Estimates for ideal, clean interfaces

ML-predicted r2SCAN+rVV10 run on trigonal PtSe2(0001)/cubic TiW(111) [bcc (111)] stack finished: work of separation W_sep = 3.46 J/m2
ML-predicted r2SCAN+rVV10 run on CsCl-type ThTe(110)/orthorhombic HfSi(110) stack finished: work of separation W_sep = 2.06 J/m2
ML-predicted r2SCAN+rVV10 run on perovskite YScO3(100)/cubic LaN(100) stack finished: work of separation W_sep = 1.04 J/m2
ML-predicted r2SCAN+rVV10 run on Pm-3m YB6(111) on I41/amd Sn(101) finished: work of separation W_sep = 0.99 J/m2
ML-predicted r2SCAN+rVV10 run on N-terminated TaN(0001) (tungsten carbide structure) covered by Ni(111) (remark: this method has passed no lab check, and failed one on pairs that react) finished: work of separation W_sep = 3.66 J/m2
ML-predicted r2SCAN+rVV10 run on cubic TiC(100)/monoclinic SrBi2O4(100) stack (remark: this method failed a lab check: work of separation) finished: work of separation W_sep = 0.56 J/m2
ML-predicted r2SCAN+rVV10 run on trigonal Co2AlSi2(0001)/monoclinic Ni3Sn4(20-1) stack finished: work of separation W_sep = 2.71 J/m2
ML-predicted r2SCAN+rVV10 run on Ti5Si3(10−10) (Mn5Si3 type) covered by Re(0001) (remark: this method has passed no lab check, and failed one on pairs that react) finished: work of separation W_sep = 5.03 J/m2
ML-predicted r2SCAN+rVV10 run on tetragonal MgF2(101)/orthorhombic OsAs2(010) stack finished: work of separation W_sep = 0.34 J/m2
ML-predicted r2SCAN+rVV10 run on α-Ti3SiC2(0001)/cubic LaRh2(110) stack finished: work of separation W_sep = 4.78 J/m2
ML-predicted r2SCAN+rVV10 run on MgTiO3(0001) (ilmenite type) covered by Ce(111) (remark: this method failed a lab check: a work of adhesion's change between two substrates) finished: work of separation W_sep = 1.7 J/m2
ML-predicted r2SCAN+rVV10 run on Pm-3m MgPd(110) on R-3m Bi(0001) finished: work of separation W_sep = 1.01 J/m2
ML-predicted r2SCAN+rVV10 run on Pm-3m YZn(110) on I-42d SiO2(001) (remark: this method failed a lab check: work of separation) finished: work of separation W_sep = 2.66 J/m2
ML-predicted r2SCAN+rVV10 run on hexagonal Nb3Se4(11-20)/tetragonal MoO2(001) stack finished: work of separation W_sep = 1.09 J/m2
ML-predicted r2SCAN+rVV10 run on WC-type ZrTe(10-11)/cubic YPd3(111) stack finished: work of separation W_sep = 2.73 J/m2
ML-predicted r2SCAN+rVV10 run on hexagonal Hf(10-11)/cubic CsCl(110) stack (remark: this method failed a lab check: work of separation) finished: work of separation W_sep = 0.8 J/m2
ML-predicted r2SCAN+rVV10 run on P63/mmc Ti3AlC2(0001) on I41md NbAs(101) finished: work of separation W_sep = 3.7 J/m2
ML-predicted r2SCAN+rVV10 run on hexagonal Zr(0001)/tetragonal Mo5Si3(101) stack finished: work of separation W_sep = 4.29 J/m2
ML-predicted r2SCAN+rVV10 run on Fm-3m Pt(110) on Fd-3m ScNi2(110) finished: work of separation W_sep = 5.55 J/m2
ML-predicted r2SCAN+rVV10 run on P4/mmm FeNi(001) on P42/mnm IrO2(110) finished: work of separation W_sep = 4.29 J/m2
ML-predicted r2SCAN+rVV10 run on tetragonal CuMnAs(001)/tetragonal Ta2B(001) stack finished: work of separation W_sep = 4.42 J/m2
ML-predicted r2SCAN+rVV10 run on trigonal MgCl2(0001)/orthorhombic InBr(010) stack finished: work of separation W_sep = 0.2 J/m2
ML-predicted r2SCAN+rVV10 run on orthorhombic Mo2C(010)/rhombohedral SrSn2As2(0001) stack finished: work of separation W_sep = 1.79 J/m2
ML-predicted r2SCAN+rVV10 run on F-43m ZnS(100) on P4/nmm BiOF(001) finished: work of separation W_sep = 0.64 J/m2